Compound, Space group, System, Method, Remark, Result
orthorhombic PdSi(111)/orthorhombic GeSe(001) interface, -, -, ML-r2SCAN+rVV10 with HSE06 band edges, this method failed a lab check, n-type Schottky barrier height 0.91 eV
KIn3C2, Immm, (103) surface, ML-RPBE, -, RPBE-calculated hydrogen adsorption energy ΔE_H* -0.05 eV
Ba₂Ga₄Pt₃Zn, "P4̄m2, #115", -, ML-DFT-r2SCAN, -, estimated energy band gap 0.00 eV
Mn3PdO8, R-3m, at 300 K, ML-r2SCAN+U+rVV10, -, isotopically pure lattice thermal conductivity 84 W m⁻¹ K⁻¹